Task: estimate the ML-r²SCAN+rVV10 result for Al9Ga3As4P8 (space group C2/c).
Answer: average linear thermal expansivity at T = 300 K 4 ×10⁻⁶ K⁻¹